crystal  space group  functional  C<sub>abs</sub>/V of a small sphere in water (700–1350 nm) [μm²/μm³]
hexagonal intermetallic FePdAl  P-62m, #189  ML-r2SCAN  4.8